Estimated by a model fitted to DFT

Calculations on P63/mcm Zr5Al3C(0001) on Im-3m V(111) with estimated r2SCAN+rVV10 yield a separation work of 3.93 J/m2.
With estimated r2SCAN+rVV10, we obtain for W<sub>2</sub>C(101) [Pbcn]/MnIr(110) [P4/mmm] a separation work of 4.45 J/m2.
Calculations on PdCoO<sub>2</sub>(01-12) [R-3m]/Ta<sub>4</sub>AlC<sub>3</sub>(0001) [P6<sub>3</sub>/mmc] with estimated r2SCAN+rVV10 yield a separation work of 3.87 J/m2.
Calculations on NaHF<sub>2</sub>(01-12) [R-3m]/BAs(110) [F-43m] with estimated r2SCAN+rVV10 yield a separation work of 0.73 J/m2.
With estimated r2SCAN+rVV10, we obtain for MgO(100) [Fm-3m]/Rb<sub>2</sub>HgO<sub>2</sub>(001) [I4/mmm] a separation work of 0.37 J/m2.
Calculations on PrPt<sub>2</sub>(111) [Fd-3m]/Tc(10-11) [P6<sub>3</sub>/mmc] with estimated r2SCAN+rVV10 yield a separation work of 3.89 J/m2.
With estimated r2SCAN+rVV10, we obtain for Co(111) [Fm-3m]/ZnTiO<sub>3</sub>(0001) [R-3] (remark: this method failed a lab check: work of separation) a separation work of 1.04 J/m2.
Calculations on Pm-3m TbZn(111) on R-3c Cr2O3(0001) with estimated r2SCAN+rVV10 (remark: this method failed a lab check: work of separation) yield a separation work of 3.78 J/m2.
Calculations on CoSi<sub>2</sub>(110) [Fm-3m]/Bi<sub>2</sub>Ir<sub>2</sub>O<sub>7</sub>(110) [Fd-3m] with estimated r2SCAN+rVV10 yield a separation work of 3.01 J/m2.
Calculations on CuInS<sub>2</sub>(110) [I-42d]/ZnSe(110) [F-43m] with estimated r2SCAN+rVV10 yield a separation work of 1.16 J/m2.
With estimated r2SCAN+rVV10, we obtain for NbIr<sub>3</sub>(100) [Pm-3m]/Ti<sub>3</sub>AlC<sub>2</sub>(0001) [P6<sub>3</sub>/mmc] a separation work of 6.41 J/m2.
With estimated r2SCAN+rVV10, we obtain for V<sub>2</sub>AlC(0001) [P6<sub>3</sub>/mmc]/YNi<sub>2</sub>(110) [Fd-3m] a separation work of 4.46 J/m2.
With estimated r2SCAN+rVV10, we obtain for ZnCr<sub>2</sub>O<sub>4</sub>(100) [Fd-3m]/RuSe<sub>2</sub>(100) [Pa-3] a separation work of 1.71 J/m2.
Calculations on HoS(100) [Fm-3m]/LaAlO<sub>3</sub>(110) [Pm-3m] with estimated r2SCAN+rVV10 (remark: this method failed a lab check: work of separation) yield a separation work of 1.32 J/m2.
With estimated r2SCAN+rVV10, we obtain for YNi<sub>2</sub>(100) [Fd-3m]/Cs<sub>2</sub>SnCl<sub>6</sub>(100) [Fm-3m] (remark: this method failed a lab check: work of separation) a separation work of 2.03 J/m2.
Calculations on PdGe(011) [Pnma]/Re(10-10) [P6<sub>3</sub>/mmc] with estimated r2SCAN+rVV10 yield a separation work of 3.2 J/m2.
Calculations on V<sub>3</sub>Ge(110) [Pm-3n]/Ag<sub>2</sub>BaGeS<sub>4</sub>(001) [I-42m] with estimated r2SCAN+rVV10 (remark: this method failed a lab check: work of separation) yield a separation work of 2.93 J/m2.
Calculations on CuAu(101) on CaMoO4(001) (scheelite structure) with estimated r2SCAN+rVV10 (remark: this method failed a lab check: a work of adhesion's change between two substrates) yield an ideal work of separation (W<sub>sep</sub>) of 0.52 J/m2.
Calculations on XeF<sub>4</sub>(10-2) [P2<sub>1</sub>/c]/HfGeTe<sub>4</sub>(010) [Cmc2<sub>1</sub>] with estimated r2SCAN+rVV10 yield a separation work of 0.32 J/m2.
Calculations on KErTe<sub>2</sub>(0001) [R-3m]/RbLuS<sub>2</sub>(10-14) [R-3m] with estimated r2SCAN+rVV10 yield a separation work of 0.42 J/m2.
With estimated r2SCAN+rVV10, we obtain for R-3m Bi(01-12) on P42/mnm TiO2(100) (remark: this method failed a lab check: work of separation) a separation work of 0.3 J/m2.
Calculations on Pd<sub>2</sub>Ge(11-21) [P-62m]/CdSe(110) [F-43m] with estimated r2SCAN+rVV10 (remark: this method failed a lab check: work of separation) yield a separation work of 0.93 J/m2.
Calculations on Th(110) [Fm-3m]/K<sub>2</sub>Te(110) [Fm-3m] with estimated r2SCAN+rVV10 (remark: this method failed a lab check: work of separation) yield a separation work of 0.61 J/m2.
Calculations on NbFeSb(100) [F-43m]/Ba<sub>2</sub>ZrO<sub>4</sub>(001) [I4/mmm] with estimated r2SCAN+rVV10 yield a separation work of 1.47 J/m2.